ML-r2SCAN+rVV10 with HSE06 band edges predicts that monolayer BiOBr contacted by Cd(0001) (remark: this method failed a lab check) has an n-type Schottky barrier height of -0.45 eV.